| compound | symmetry | theory | elastic stiffness constant C44 [GPa] |
|---|---|---|---|
| hexagonal intermetallic ErPtAl | P-62m | ML-r²SCAN | 63.5 |
| Rb3GeSiSe7 | P-1 | ML-r2SCAN+rVV10 | 7.4 |
| ζ-Ti4N3 | - | ML-r2SCAN+rVV10 | 106.4 |
| monoclinic SrSi2Au2Se7O17 | P2_1/c | ML-r²SCAN | 22.8 |
| triclinic Rb2Tl2Mo3SO18 | P-1 | ML-r²SCAN | 11.0 |
| cubic H31C24N17O8 | F-43m | ML-r2SCAN+rVV10 | 10.3 |
| tetragonal Ca4La3Sc2As8Pd3 | P-4m2 | ML-r²SCAN | 26.3 |
| tetragonal intermetallic Zr5Mn3Al5Zn4 | P4/mmm | ML-r²SCAN | 89.9 |
| hexagonal barium tantalum oxide (Ba4Ta2O9) | P-62m | ML-r²SCAN | 32.4 |
| NaZrO(AsO4) | P-1 | ML-r2SCAN+U | 39.3 |
| orthorhombic intermetallic BaPt2Ga3 | Cmcm | ML-r²SCAN | 51.1 |
| rhombohedral calcium lanthanum scandium sulfide (Ca3LaScS6) | R-3c | ML-r2SCAN+rVV10 | 33.0 |
| orthorhombic intermetallic Nb3Hf | Immm | ML-r²SCAN | 35.9 |
| monoclinic niobium vanadium carbide (Nb2VC2) | C2/m | ML-r²SCAN | 130.3 |
| Tl2U3O8(TeO3)2 | P-1 | ML-r²SCAN | 21.0 |
| orthorhombic Ga3Ag5Ge12Pd6Au10 | Amm2 | ML-r²SCAN | 20.1 |